Estimates, from a fitted model

For each compound: ML-estimated energy gap [electron-volts]; ML-estimated volume per atom [Å³ per atom]; ML-estimated bulk modulus K [GPa]
MnS4C4H4N6 = 2.79 14.5 14.5
SBr3 = 2.41 31 8.8
Cu0.645Ga0.615Sn0.0228Ge0.3572S2 = 2.25 19.9 61
Cr2EuTe4 = 0.43 27 45.6
Bi2Nd8S15 = 1.62 23 73
Y2Ga0.33Sb0.96Sc0.04S5 = 1.77 22 58
MoBiNbS6 = 0.85 21 47.8
Bi2BaSe4 (R-3m, rhombohedral) = 0.58 30 37.0
Cs3Ba2P7O21 = 7.30 17.0 31.9
PrNaH2S2O9 = 6.95 12.0 51
Zn0.76Cd0.24Ga2Te4 = 1.65 30 35.8
CeRb2Si6O15 (C2/c, monoclinic) = 4.09 14.9 61
Rb2SbF7 = 6.58 17.4 18.8
HgRb2Si3S8 (P212121, orthorhombic) = 3.13 26 21.2
Ag2SiCdSe4 = 2.01 25 52
BaMg2As2 = 1.55 27 44.8
Cs0.8Rb0.2Sn2Br5 = 3.21 34 13.7
Eu0.18Pb0.82S = 0.91 26 50.0
LiSr2GaS4 = 3.53 22 51
Li2SiH6 = 4.54 8.4 24.5
CuCdAlTe2.94Ru0.06 = 1.81 29 47.9
TlNb2PS10 = 1.69 24 20.5
Cd9Zn4Te13 = 1.71 32 43.7
Sr3Ge3Te2O15 = 4.23 13.7 98